Calculated results with some random noise added

approximate HSE06 run on o-HfO2 (Pca2_1), complex formed by scandium at the hafnium position and tantalum at the hafnium position (Sc(Hf)–Ta(Hf)) (remark: some electrons of Sc_Hf–Ta_Hf(-4) may be the host's own) finished: transition level below conduction band (-2/-4) = 0.6 eV